InBP2 [P3m1]
functional: ML-HSE06 hybrid DFT
electronic permittivity: 10.1

Co12Rh3Pt [R3m]
functional: ML-PBEsol with spin–orbit coupling
resistivity at 300 K: 9.3 μΩ cm

Rb2Y2PuO6 [C2/m]
functional: ML-r2SCAN+rVV10
hole mass: 15.1 m_e

Ho2ErCu3Pb3Se9 [Pnma]
functional: ML-HSE06+D3
formation energy: -1.16 eV/atom

Ni3FeO4F [I4/mcm]
functional: ML-r2SCAN+U
hole mass: 1.70 m_e

Mg59Ta32Ni9 metallic glass (at.%)
functional: ML-r2SCAN meta-GGA
remark: a learned potential made the glass
density: 6.44 g/cm³

a-ZnO–WO3–GeO2 (51 mol% ZnO, 31 mol% WO3, 18 mol% GeO2)
functional: ML-r2SCAN+rVV10
remark: a learned potential made the glass
density: 5.67 g/cm³

RaMg3Mo4O16 [P-1]
functional: ML-r2SCAN meta-GGA
static dielectric constant: 8.7

Fe2VSe4 [C2/m], (100) surface
functional: ML-r2SCAN meta-GGA
work function: 5.19 eV

monolayer SnSe2 on a 1T-TaSe2 electrode
functional: ML-r2SCAN+rVV10 with HSE06 band edges
remark: this method failed a lab check
electron barrier: 0.21 eV

Mg2SnGeN4 [Pmn2_1], Nb_Sn
functional: ML-HSE06 hybrid DFT
remark: further charges may be stable
transition level above valence band (+1/0): 2.63 eV

amorphous P49Nb26La20Ta5 oxide
functional: ML-r2SCAN with HSE06's shift
remark: a learned potential made the glass; this method failed a lab check
estimated Tauc gap: 4.56 eV

crystalline W3RuN4/amorphous ZrO2
functional: ML-r2SCAN meta-GGA
remark: a learned potential made the glass
unrelaxed work of separation: 2.18 J/m²

CBi2 [P-3m1], (10-12) surface
functional: ML-r2SCAN meta-GGA
adsorption energy of H by r2SCAN: 0.18 eV

B6TeO12 [R-3], temperature: 300
functional: ML-r2SCAN meta-GGA
mean lattice thermal conductivity with one isotope of each element at 300 K by the Boltzmann equation in r2SCAN: 4.1 W/(m K)

K2MnF5 [P4/mmm]
functional: ML-r2SCAN+U and HSE06
static dielectric constant: 5.72

Ge3Sb2O9(10-10) slab [P6_3/m]
functional: ML-r2SCAN meta-GGA
ionization potential: 6.76 eV

AgAlTeS [Cc], v_Te
functional: ML-HSE06 hybrid DFT
remark: further charges may be stable
transition level above valence band (0/-1): 1.61 eV

LaOBr [P-6], v_O
functional: ML-HSE06 hybrid DFT
remark: further charges may be stable
transition level above valence band (+1/0): 4.02 eV

O impurity in Co at T = 800 K
functional: ML-r2SCAN meta-GGA
free energy of segregation to grain boundaries: -1.00 eV

a-As55Se45 (at.%)
functional: ML-r2SCAN+rVV10
remark: a learned potential made the glass
density: 4.48 g/cm³

Cs2CuO2 [I4/mmm]
functional: ML-HSE06 hybrid DFT
estimated band gap: 2.18 eV

amorphous Sn74Sb26 oxide
functional: ML-r2SCAN meta-GGA
remark: a learned potential made the glass
static dielectric constant: 14.6

cubic SrF2 (111) deposited on tetragonal Sr3SiO5 (100)
functional: ML-r2SCAN+rVV10 with HSE06 band edges
valence offset (film less substrate): -4.44 eV